Within ML-r2SCAN meta-GGA, ScNiSi on InAlAs2(001) is found to have an interface energy of 0.31 J/m².